Machine-learning estimates, not calculations

formula & symmetry & case & theory & remark & result \\
\hline
alpha-quartz GeO$_{2}$ & P3$_{1}$21 & nearest-neighbor Si$_{Ge}$–Zn$_{Ge}$ pair & ML-HSE & shallow levels aren't counted & double acceptor level (-/2-) above E$_{v}$ 2.57 eV \\
wurtzite BeO & P63mc & C on Be's site next to S on O's site & ML-HSE & shallow levels aren't counted & transition level (0/2-) above E$_{v}$ 7.18 eV \\
h-BN & P63/mmc & C on B's site next to Ga on B's site & surrogate HSE & - & E$_{b}$ ((C$_{B}$-Ga$_{B}$)$^{-}$ formed from C$_{B}^{0}$ + Ga$_{B}^{-}$, energy cost of separating the pair) 0.77 eV \\
zinc-blende GaAs & F-43m & Cl on As's site next to Si on Ga's site & surrogate HSE & shallow levels aren't counted & transition level (+/-) below E$_{c}$ 0.12 eV \\
monoclinic ZrO2 & P21/c & Si on Zr's site next to interstitial Na & surrogate HSE & - & E$_{b}$ (n-type limit, E$_{F}$ = E$_{c}$, energy cost of separating the pair) 1.01 eV \\
CdTe (cadmium telluride) & - & diffusion of the W$_{Cd}$-V$_{Cd}$ complex, 2+ charge state & estimated r²SCAN & - & migration barrier 1.74 eV \\
HfZrO$_{4}$ (hafnium zirconium oxide) & Pc & nearest-neighbor I$_{O}$–W$_{Hf}$ pair, ordered arrangement of the alloy atoms & ML-predicted HSE & shallow levels aren't counted & double donor level (2+/+) above E$_{v}$ 3.16 eV \\
rutile TiO$_{2}$ & - & nearest-neighbor W$_{Ti}$–W$_{Ti}$ pair & ML-predicted HSE & - & E$_{b}$ ((W$_{Ti}$-W$_{Ti}$)$^{2-}$ formed from W$_{Ti}^{-}$ + W$_{Ti}^{-}$, energy cost of separating the pair) 0.21 eV \\
diamond (C) & - & nearest-neighbor O$_{C}$–Te$_{C}$ pair & estimated HSE & shallow levels aren't counted & donor level (+/0) above E$_{v}$ 2.62 eV \\
bixbyite In2O3 & Ia-3 & Zn on In's site next to a vacancy of In & ML-predicted HSE & - & E$_{b}$ ((Zn$_{In}$-V$_{In}$)$^{+}$ formed from Zn$_{In}^{0}$ + V$_{In}^{+}$, energy cost of separating the pair) 1.48 eV \\
LiTaO$_{3}$ (lithium tantalum oxide) & R3c & interstitial vanadium diffusion, rhombohedral, 2+ charge state & surrogate HSE & - & migration barrier 2.16 eV \\
wurtzite AlN & P63mc & B on Al's site next to Br on N's site & surrogate HSE & shallow levels aren't counted & transition level (2+/0) below E$_{c}$ 1.37 eV \\
zinc-blende SiGe & F-43m & nearest-neighbor N$_{Ge}$–V$_{Si}$ pair, ordered arrangement of the alloy atoms & ML-predicted HSE & - & E$_{b}$ (neutral defects, energy cost of separating the pair) 1.7 eV \\
GaN (gallium nitride) & - & nearest-neighbor Be$_{i}$–H$_{i}$ pair & ML-estimated HSE & shallow levels aren't counted & transition level (3+/+) below E$_{c}$ 1.76 eV \\
2H-WSe$_{2}$ & - & nearest-neighbor O$_{Se}$–Zr$_{W}$ pair & ML-predicted HSE & - & E$_{b}$ (p-type limit, E$_{F}$ = E$_{v}$, energy cost of separating the pair) 0.62 eV \\
WS2 & P63/mmc & Ga migration by the interstitial mechanism, bulk 2H, charge -1 & ML-predicted HSE & - & migration barrier 1.22 eV \\